Estimated by a model fitted to DFT

| formula | symmetry | system | method | complex binding energy (energy cost of separating the pair) for P_{O}⁵⁺ + F_{i}⁻ → (P_{O}–F_{i})⁴⁺ [eV] |
|---|---|---|---|---|
| HfO2 | Pca2_1, no. 29 | pair made of a fluorine interstitial and phosphorus incorporated on the oxygen sublattice | ML-predicted HSE06 | 2.35 |